{"formula": "(112)-oriented ordered Ga0.5Al0.5P surface", "sg": "P-4m2, #115", "case": "from the bulk band edges", "xc": "ML-hybrid DFT (HSE06)", "electron affinity [eV]": 3.70}
{"formula": "(001)-oriented Cs2UO4 surface", "sg": "I4/mmm, #139", "case": "from the bulk band edges", "xc": "ML-hybrid DFT (HSE06)", "electron affinity [eV]": 0.76}
{"formula": "(010)-oriented C32H28ZnO14PbS4 surface", "sg": "C2/m, #12", "case": "from the bulk band edges", "xc": "ML-hybrid DFT (HSE06)", "electron affinity [eV]": 2.83}
{"formula": "MgGa4Sb4Te", "sg": "R3m", "case": "(0001) surface, from the bulk band edges", "xc": "ML-r2SCAN+rVV10", "electron affinity [eV]": 3.98}
{"formula": "(100)-oriented Cs3AsO4 surface", "sg": "Pnma, #62", "case": "from the bulk band edges", "xc": "ML-hybrid DFT (HSE06)", "electron affinity [eV]": 0.48}
{"formula": "(301)-oriented SrHg3Ti4O12 surface", "sg": "Im-3, #204", "case": "from the bulk band edges", "xc": "ML-hybrid DFT (HSE06)", "electron affinity [eV]": 4.06}
{"formula": "(110)-oriented Al3SbP2 surface", "sg": "Cmc21, #36", "case": "from the bulk band edges", "xc": "ML-DFT (r2SCAN)", "electron affinity [eV]": 3.90}
{"formula": "(110)-oriented Cu2Ta2O7 surface", "sg": "C2/m, #12", "case": "from the bulk band edges", "xc": "ML-hybrid DFT (HSE06)", "electron affinity [eV]": 4.81}
{"formula": "(110)-oriented RbCu2Br3 surface", "sg": "Cmcm, #63", "case": "from the bulk band edges", "xc": "ML-r2SCAN+rVV10", "electron affinity [eV]": 2.81}
{"formula": "(01-15)-oriented Sr3Ta2O8 surface", "sg": "R-3m, #166", "case": "from the bulk band edges", "xc": "ML-DFT (r2SCAN)", "electron affinity [eV]": 1.73}
{"formula": "CsSrF3", "sg": "Pm-3m", "case": "(100) surface, from the bulk band edges", "xc": "ML-hybrid DFT (HSE06)", "electron affinity [eV]": -0.48}
{"formula": "(001)-oriented C4F16I4N2O2Zr surface", "sg": "P21/c, #14", "case": "from the bulk band edges", "xc": "ML-r2SCAN+rVV10", "electron affinity [eV]": 5.15}
{"formula": "(114)-oriented ordered ZnSe0.5S0.5 surface", "sg": "P-4m2, #115", "case": "from the bulk band edges", "xc": "ML-hybrid DFT (HSE06)", "electron affinity [eV]": 3.69}
{"formula": "(110)-oriented Cu6Fe2SnS8 surface", "sg": "P-4m2, #115", "case": "from the bulk band edges", "xc": "ML-DFT (r2SCAN)", "electron affinity [eV]": 5.09}
{"formula": "(10-12)-oriented BaTiO3 surface", "sg": "P63/mmc, #194", "case": "from the bulk band edges", "xc": "ML-DFT (r2SCAN)", "electron affinity [eV]": 3.32}
{"formula": "(010)-oriented Al12O17 surface", "sg": "Cm, #8", "case": "from the bulk band edges", "xc": "ML-hybrid DFT (HSE06)", "electron affinity [eV]": 1.49}
{"formula": "(011)-oriented GdLuO3 surface", "sg": "Pnma, #62", "case": "from the bulk band edges", "xc": "ML-hybrid DFT (HSE06)", "electron affinity [eV]": -0.18}
{"formula": "(11-2)-oriented Ra2Hf3O8 surface", "sg": "C2/m, #12", "case": "from the bulk band edges", "xc": "ML-hybrid DFT (HSE06)", "electron affinity [eV]": 1.00}
{"formula": "(010)-oriented MnTaSbO6 surface", "sg": "Pbcn, #60", "case": "from the bulk band edges", "xc": "ML-r2SCAN+U", "electron affinity [eV]": 3.72}
{"formula": "(20-1)-oriented As2Se5 surface", "sg": "C2/m, #12", "case": "from the bulk band edges", "xc": "ML-hybrid DFT (HSE06)", "electron affinity [eV]": 4.34}
{"formula": "MgNbOF4", "sg": "Fdd2", "case": "(110) surface, from the bulk band edges", "xc": "ML-hybrid DFT (HSE06)", "electron affinity [eV]": 3.79}
{"formula": "(010)-oriented LaVO4 surface", "sg": "C2/c, #15", "case": "from the bulk band edges", "xc": "ML-hybrid DFT (HSE06)", "electron affinity [eV]": 3.36}
{"formula": "(011)-oriented FeSeO3 surface", "sg": "P21/c, #14", "case": "from the bulk band edges", "xc": "ML-hybrid DFT (HSE06)", "electron affinity [eV]": 2.07}
{"formula": "Sb2O2(CO3)", "sg": "Aem2, #39", "case": "(100) slab, from the bulk band edges", "xc": "ML-r2SCAN+rVV10", "electron affinity [eV]": 2.95}